CdSn3Hg2As6 (space group Pmma, orthorhombic) by ML-r²SCAN → resistivity ρ at 300 K 74 micro-ohm cm
germanium/Si0.8125Ge0.0625Sn0.125 interface (substrate: Si0.5Ge0.5(001)) by ML-HSE06 + spin-orbit coupling (remark: this method failed a lab check) → valence band offset ΔEv (positive if lower in Si0.8125Ge0.0625Sn0.125) 0.50 eV
amorphous Y79Zr15C6 oxide by ML-r2SCAN+rVV10 (remark: a learned potential made the glass) → density ρ 5.14 g/cm3
gallium nitride (000-1) covered by ScNiGa2 by ML-r2SCAN with HSE06 band edges (remark: this method failed a lab check) → n-type Schottky barrier 0.74 eV
Ta3Tl on amorphous HfO2 by ML-r²SCAN (remark: a learned potential made the glass) → unrelaxed interfacial separation energy per unit area 1.35 J/m²
Pt3Sn(111)/titanium monoboride (210) by ML-r2SCAN+rVV10 (remark: this method failed a lab check) → work of interfacial separation per unit area 3.98 J/m²
Sn4OBr6 (space group P212121, orthorhombic) by ML-r²SCAN → optical dielectric constant 4.97
ZrGe2O6 (space group C2/c, monoclinic), substitutional cobalt on the zirconium site by ML-DD-RSH-CAM (remark: further charges may be stable) → charge-state transition level (0/-) referenced to the VBM 2.85 eV
P63/mmc Cd(0001) on Pnma YF3(010) by ML-r2SCAN+rVV10 with HSE06 band edges (remark: this method failed a lab check) → n-type Schottky barrier 3.14 eV
Zr3NbZn2 (space group Cmmm) by ML-r²SCAN → E_form -0.16 eV per atom
Ac3TaO7 (space group P4/mnc, tetragonal) by ML-HSE06 with spin-orbit coupling where it matters, averaged at 300 K, over all directions → avg. mh* at the HSE06 level 1.99 m0
gallium antimonide (110) covered by dinickel boride by ML-r2SCAN with HSE06 band edges (remark: this method failed a lab check) → n-type Schottky barrier 0.27 eV
AgAlGe2O6 (space group C2/c, monoclinic), substitutional strontium on the silver site by ML-HSE06 (remark: further charges may be stable) → charge-state transition level (+/0) referenced to the VBM 3.12 eV
NaIn(SeO4)2 (space group C2/m), (100) surface by ML-r²SCAN → E_vac − E_VBM 8.37 eV
Li2(NH3)2Te (space group P-3m1, trigonal), nitrogen vacancy by ML-r2SCAN with HSE06 band edges (remark: further charges may be stable) → charge-state transition level (+/0) referenced to the VBM 0.84 eV
cubic CoGa(110)/rhombohedral bismuth selenide (0001) contact by ML-r2SCAN+rVV10 with HSE06 band edges (remark: this method failed a lab check) → n-type Schottky barrier -0.77 eV
Sr2Ti3O8 (space group P21/c) by ML-r²SCAN (remark: without LO-TO splitting) → highest-frequency Γ mode without LO–TO splitting 780 cm-1
Ti(TeO3)2 (space group P21/c, monoclinic), substitutional niobium on the titanium site, at the defect's most favorable μ limit by ML-r2SCAN with HSE06 band edges (remark: further charges may be stable) → formation energy (EF = Eg/2) 0.12 eV
BaScSiO4F (space group C2/c, monoclinic) by ML-r²SCAN → electron effective mass m* 2.77 m0
hexagonal molybdenum phosphide (10-11)/orthorhombic Sr3As4(010) contact by ML-r2SCAN+rVV10 with HSE06 band edges (remark: this method failed a lab check) → n-type Schottky barrier 0.44 eV
SrPd4Sn2(2 1 1) slab (space group P42/mnm, tetragonal) by ML-RPBE → DFT-RPBE adsorption energy E_ads of H -0.31 eV
Ba3Ge4O6 (space group P-1, triclinic) by ML-r²SCAN → optical dielectric constant 5.80
titanium(0001)/tantalum disilicide (11−21) by ML-r2SCAN+rVV10 (remark: this method failed a lab check) → work of interfacial separation per unit area 4.56 J/m²
Ge (space group Fm-3m, cubic), dilute solid solution of gallium by ML-r²SCAN → impurity solution energy relative to its pure element 0.27 eV